Estimated by a model fitted to DFT

Formula & Functional & Remark & Work of separation per unit area [J/m2] \\
\hline
Fe$_3$Al$_2$Si$_4$ (001) [Cmcm] on top of TaSe$_3$ (10$\bar{1}$) [P2$_1$/m] & ML-r2SCAN+rVV10 & - & 1.48 \\
In (001) [I4/mmm] on top of PdCoO$_2$ (0001) [R$\bar{3}$m] & ML-r2SCAN+rVV10 & - & 3.62 \\
Fm-3m HoS(100) on P63/mcm Hf5Si3(10-10) & ML-r2SCAN+rVV10 & - & 2.22 \\
P63/mmc Sr(10-11) on R-3m RbHoS2(10-14) & ML-r2SCAN+rVV10 & this method failed a lab check: work of separation & 0.94 \\
TiAl (110) [P4/mmm] on top of BeSe (110) [F$\bar{4}$3m] & ML-r2SCAN+rVV10 & this method failed a lab check: work of separation & 0.93 \\
Ba$_2$BiSbO$_6$ (11$\bar{2}$0) [R$\bar{3}$] on top of PbS (110) [Fm$\bar{3}$m] & ML-r2SCAN+rVV10 & - & 0.6 \\
Mo$_2$B (001) [I4/mcm] on top of AlAs (100) [F$\bar{4}$3m] & ML-r2SCAN+rVV10 & this method failed a lab check: work of separation & 3.72 \\
FeAs$_2$ (001) [Pnnm] on top of Mg$_3$Nb$_6$O$_{11}$ (0001) [P$\bar{3}$m1] & ML-r2SCAN+rVV10 & - & 1.44 \\
F-43m TiPtGe(110) on F-43m GaAs(110) & ML-r2SCAN+rVV10 & - & 2.45 \\
NbSe$_2$ (0001) [P6$_3$/mmc] on top of InGaO$_3$ (0001) [P6$_3$/mmc] & ML-r2SCAN+rVV10 & this method failed a lab check: work of separation & 0.29 \\
Te (10$\bar{1}$0) [P3$_1$21] on top of FeGa$_3$ (101) [P4$_2$/mnm] & ML-r2SCAN+rVV10 & - & 1.69 \\
MgAg (100) [Pm$\bar{3}$m] on top of CoSi$_2$ (110) [Fm$\bar{3}$m] & ML-r2SCAN+rVV10 & - & 2.25 \\